# Surrogate-model predictions for possibly hypothetical materials

tetragonal BrI<sub>2</sub>In (101) [I-42d] by ML-r2SCAN+rVV10 -> surface energy 0.2 J/m^2
monoclinic Fe<sub>2</sub>MnO<sub>5</sub> (100) [Pc] by ML-r²SCAN -> surface energy 1.2 J/m^2